Within ML-r2SCAN+rVV10, the (201) surface of Sc8As4Se3 (C2/m) is found to have a γ_surf of 0.87 J m⁻².
a Zr5Al3C (10-10) (P6_3/mcm)/Cu2ZnSiS4 (010) (Pmn2_1) stack was studied in ML-r2SCAN+rVV10 with HSE06 band edges (remark: this method failed a lab check), where its Schottky barrier Φn equals 1.31 eV.
The (101) surface of YCoNi (Imma) was studied in ML-DFT (r2SCAN), where its electron work function equals 2.84 eV.
Paired Mo-on-Co and Co-on-Mo antisites in tetragonal Co3Mo (P4/mmm) (charge: 0) was studied in ML-DFT (r2SCAN), where its defect formation energy E_form of a closely spaced antisite pair equals 0.65 eV.
The (101) surface plane of tetragonal InGaSb2 (P-4m2) (from the bulk band edges) was studied in ML-hybrid DFT (HSE06), where its VBM depth below vacuum equals 4.65 eV.
Within ML-hybrid DFT (HSE06), monoclinic FrCuAu2S2 (Cm) is found to have an estimated band gap of 2.47 eV.
the InxGa1−xAs (x = 0.3125)–CdxMg1−xS (x = 0.75) heterointerface, pseudomorphic on InP(110) was studied in ML-HSE06 + SOC (remark: this method failed a lab check), where its conduction band step from In0.3125Ga0.6875As to Cd0.75Mg0.25S equals 0.30 eV.
trigonal Ti3AsCN (P-3m1) was studied in ML-DFT (r2SCAN), where its ΔHf equals -1.29 eV per atom.
Within ML-DFT (r2SCAN), crystalline V3WN4 on amorphous HfO2 (remark: a learned potential made the glass) is found to have a rigid work of separation of 2.00 J m⁻².
A neutral Co vacancy (V(Co)) in orthorhombic Co2Sn (Pnma) (under cobalt-rich conditions) was studied in ML-DFT (r2SCAN), where its E_form equals -0.09 eV.
Within ML-r2SCAN+rVV10, the (100) surface plane of orthorhombic Ac2CuSbTe5 (Pnma) (from the bulk band edges) is found to have a VBM depth below vacuum of 4.92 eV.
The (111) surface of LaAs3O7 (Cmm2) (from the bulk band edges) was studied in ML-hybrid DFT (HSE06), where its VBM depth below vacuum equals 6.89 eV.